Neural-network predictions

[ML-r2SCAN] Na2MgTe2 (space group Ibam), neutral Te vacancy defect, at the Te-rich extreme: E_f = 3.6 eV